ML estimates for possibly hypothetical materials.

Task: estimate the ML-hybrid DFT (HSE06) result for amorphous Si0.68Al0.27Y0.05OxNy (N/(N+O) = 0.26) (remark: a learned potential made the glass).
Answer: estimated band gap including tail states 4.71 eV

Task: estimate the ML-hybrid DFT (HSE06) result for amorphous Ga28Ge22Se34Te16 (remark: a learned potential made the glass).
Answer: estimated energy gap excluding band tails 1.92 eV

Task: estimate the ML-hybrid DFT (HSE06) result for amorphous Si76Y17Ta7 oxide (remark: a learned potential made the glass).
Answer: estimated band gap including tail states 5.60 eV

Q: What does ML-hybrid DFT (HSE06) give for amorphous Si0.55Ti0.45O2 (remark: a learned potential made the glass)?
A: The estimated band gap including tail states is 4.53 eV.